Estimated by a model fitted to DFT

estimated r2SCAN+rVV10 predicts that CoSn2 (101) grown on Cu2ZnGeSe4 (101) (remark: this method failed a lab check: work of separation) has a W_sep of 1 J/m^2.
estimated r2SCAN+rVV10 gives P63/mmc PtSb(10-10) on Pm-3m TmAu(110) a W_sep of 2.1 J/m^2.
estimated r2SCAN+rVV10 gives P63mc CdS(10-10) on C2/m CuNbO3(110) a W_sep of 0.7 J/m^2.
estimated r2SCAN+rVV10 predicts that Ga (010) on top of Pt-terminated delafossite-type PtCoO2 (0001) (remark: this method has passed no lab check, and failed one on pairs that react) has a W_sep of 4.5 J/m^2.
estimated r2SCAN+rVV10 gives Ga (111) grown on Sn (101) a W_sep of 1.2 J/m^2.
estimated r2SCAN+rVV10 predicts that LuRh2 (100) grown on TiGa3 (112) has a W_sep of 3.8 J/m^2.
estimated r2SCAN+rVV10 gives P63/mmc PtSn(10-11) on Fm-3m Fe3Si(100) a W_sep of 3.8 J/m^2.
estimated r2SCAN+rVV10 predicts that C2 Ni5Ge3(100) on P4mm BaTiO3(100) (remark: this method failed a lab check: work of separation) has a W_sep of 1.8 J/m^2.
estimated r2SCAN+rVV10 gives P63/mcm Ti5Si3(0001) on Pmn21 TaIrTe4(001) a W_sep of 1.7 J/m^2.
estimated r2SCAN+rVV10 gives TiO2 (101) [I41/amd] grown on Sr2Si (100) a W_sep of 1.4 J/m^2.
estimated r2SCAN+rVV10 gives Fm-3m Au(100) on R-3 CaPdF6(11-20) (remark: this method failed a lab check: work of separation) a W_sep of 1 J/m^2.
estimated r2SCAN+rVV10 predicts that P6/mmm ThIr5(10-10) on P6/mmm HfB2(0001) has a W_sep of 6.1 J/m^2.
estimated r2SCAN+rVV10 predicts that V (110) on top of lithiophosphate-type Li3PO4 (110) (remark: this method failed a lab check: a work of adhesion's change between two substrates) has a W_sep of 0.8 J/m^2.
estimated r2SCAN+rVV10 gives RuAl (100) grown on cubic SrZrO3 (100) (remark: this method failed a lab check: work of separation) a W_sep of 2.9 J/m^2.
estimated r2SCAN+rVV10 predicts that NbGa3 (112) grown on KI (110) (remark: this method failed a lab check: work of separation) has a W_sep of 0.4 J/m^2.
estimated r2SCAN+rVV10 gives Ca(001) on MgB2(10−11) (aluminium diboride structure) (remark: this method has passed no lab check, and failed one on pairs that react) a W_sep of 1.7 J/m^2.
estimated r2SCAN+rVV10 predicts that P4/nmm TaMoN(001) on P63/mmc Tc(0001) has a W_sep of 2.9 J/m^2.
estimated r2SCAN+rVV10 predicts that Pb (111) on top of matlockite-type BiOCl (001) (remark: this method failed a lab check: a work of adhesion's change between two substrates) has a W_sep of 0.3 J/m^2.
estimated r2SCAN+rVV10 gives WN (10-10) grown on BaAg2 (011) a W_sep of 1.4 J/m^2.
estimated r2SCAN+rVV10 predicts that Pm-3m BaNbO3(110) on P63/mmc NiSb(10-11) has a W_sep of 1.2 J/m^2.
estimated r2SCAN+rVV10 predicts that Gd2BiO2 (101) grown on rhombohedral Ga2O3 (01-12) (remark: this method failed a lab check: work of separation) has a W_sep of 1.8 J/m^2.
estimated r2SCAN+rVV10 gives NbPd3 (001) grown on Nb3Te (110) a W_sep of 4.7 J/m^2.
estimated r2SCAN+rVV10 gives Fd-3m Si(100) on I4/mmm Bi2O2Te(101) a W_sep of 1.2 J/m^2.
estimated r2SCAN+rVV10 gives TaIr3 (100) grown on TiH2 (101) a W_sep of 4.1 J/m^2.